Estimated by a model fitted to DFT

{"formula": "Fm-3m ceria(111) on Fm-3m barium oxide (100)", "xc": "surrogate r2SCAN+rVV10", "work of separation [J m-2]": 0.6}